Estimated by a model fitted to DFT

With surrogate r²SCAN+rVV10, we obtain for a film of hexagonal AlN(11-20) on cubic Cs2SnCl6(100) a work of separation W_sep of 0.28 J m⁻². Calculations on a film of L10 MnPt(001) on tetragonal Ca4As2O(001) with surrogate r²SCAN+rVV10 (remark: this method failed a lab check: work of separation) yield a work of separation W_sep of 1.49 J m⁻². Calculations on a film of trigonal PtSe2(0001) on monoclinic Ni5Ge3(110) with surrogate r²SCAN+rVV10 yield a work of separation W_sep of 1.36 J m⁻². Calculations on a film of monoclinic Ga2O3(100) on rhombohedral Bi2GeTe4(0001) with surrogate r²SCAN+rVV10 yield a work of separation W_sep of 0.3 J m⁻². With surrogate r²SCAN+rVV10, we obtain for a film of cubic ZnSe(111)A on hexagonal PrBr3(10-10) a work of separation W_sep of 0.28 J m⁻². With surrogate r²SCAN+rVV10, we obtain for a film of cubic La(111) on CsCl-type NdCd(110) a work of separation W_sep of 1.85 J m⁻². With surrogate r²SCAN+rVV10, we obtain for a film of monoclinic InTaO4(010) on rhombohedral NaRhO2(0001) a work of separation W_sep of 1.12 J m⁻². Calculations on a film of hexagonal Be(10-11) on tetragonal CuBSe2(103) with surrogate r²SCAN+rVV10 (remark: this method failed a lab check: work of separation) yield a work of separation W_sep of 1.12 J m⁻². With surrogate r²SCAN+rVV10, we obtain for a film of D8m V5Si3(110) on rhombohedral RbTbSe2(10-14) (remark: this method failed a lab check: work of separation) a work of separation W_sep of 1.32 J m⁻². With surrogate r²SCAN+rVV10, we obtain for I4/mmm Nd2O2Te(103) on F-43m InP(110) a work of separation W_sep of 0.69 J m⁻². Calculations on a film of α-Al(100) on hexagonal BeO(10-10) with surrogate r²SCAN+rVV10 (remark: this method failed a lab check: work of separation) yield a work of separation W_sep of 0.66 J m⁻². With surrogate r²SCAN+rVV10, we obtain for a film of cubic V3Sb(111) on monoclinic CuAl(001) a work of separation W_sep of 3.33 J m⁻². Calculations on P42/mnm RuO2(101) on I-42d AgInS2(101) with surrogate r²SCAN+rVV10 (remark: this method failed a lab check: work of separation) yield a work of separation W_sep of 0.9 J m⁻². With surrogate r²SCAN+rVV10, we obtain for the Ti-terminated Ti2SnC(0001)–Cd(0001) interface (remark: this method has passed no lab check, and failed one on pairs that react) a work of separation W_sep of 2.84 J m⁻². With surrogate r²SCAN+rVV10, we obtain for P63/mmc Ru(10-10) on P42/mnm RuO2(100) a work of separation W_sep of 3.13 J m⁻². Calculations on a film of cubic BaO(100) on monoclinic ZnAs2(100) with surrogate r²SCAN+rVV10 yield a work of separation W_sep of 0.76 J m⁻². With surrogate r²SCAN+rVV10, we obtain for a film of hexagonal Nb5N6(0001) on hexagonal V2AlC(0001) a work of separation W_sep of 2.45 J m⁻². With surrogate r²SCAN+rVV10, we obtain for P3121 Te(10-10) on P-3m1 MgBe2N2(10-11) a work of separation W_sep of 0.41 J m⁻². With surrogate r²SCAN+rVV10, we obtain for a film of fcc Pt(100) on orthorhombic CrB(111) a work of separation W_sep of 4.68 J m⁻². With surrogate r²SCAN+rVV10, we obtain for a film of cubic ZrO2(110) on tetragonal BiOCl(001) a work of separation W_sep of 0.37 J m⁻². With surrogate r²SCAN+rVV10, we obtain for Co(0001) on SrMoO3(110) (cubic perovskite structure) (remark: this method has passed no lab check, and failed one on pairs that react) a work of separation W_sep of 2.04 J m⁻². With surrogate r²SCAN+rVV10, we obtain for a film of tetragonal Zr5Te4(110) on orthorhombic CrB(111) a work of separation W_sep of 1.73 J m⁻². With surrogate r²SCAN+rVV10, we obtain for a film of tetragonal MoO2(001) on cubic Sc4C3(100) (remark: this method failed a lab check: work of separation) a work of separation W_sep of 3.4 J m⁻². With surrogate r²SCAN+rVV10, we obtain for a film of orthorhombic RuSb2(010) on cubic BP(110) a work of separation W_sep of 1.44 J m⁻².